Estimated by a model fitted to DFT

We ran ML-r2SCAN+rVV10 on YGa2(10-11) on top of RuSb2(010) (remark: this method failed a lab check: work of separation) and found that its work of separation is 1.61 J/m².
When AlTaO4(010) on top of SnO2(100) is calculated with ML-r2SCAN+rVV10, the work of separation is 1.04 J/m².
We ran ML-r2SCAN+rVV10 on ilmenite-type CaSnO3(0001) on top of PtF4(100) and found that its work of separation is 1.13 J/m².
When ZrTe(10-10) on top of CaAl4O7(11-1) is calculated with ML-r2SCAN+rVV10 (remark: this method failed a lab check: work of separation), the work of separation is 0.29 J/m².
We ran ML-r2SCAN+rVV10 on LaPd3(111) on top of Mg2GeO4(111) (remark: this method failed a lab check: work of separation) and found that its work of separation is 2.35 J/m².
When Pm-3m NiAl(111) on Fm-3m Co(100) is calculated with ML-r2SCAN+rVV10, the work of separation is 3.83 J/m².
We ran ML-r2SCAN+rVV10 on Ag2BaS2(0001) on top of CdP2(100) and found that its work of separation is 0.77 J/m².
We ran ML-r2SCAN+rVV10 on hexagonal Co(10-10) on top of CaGa2As2(10-14) (remark: this method failed a lab check: work of separation) and found that its work of separation is 2.3 J/m².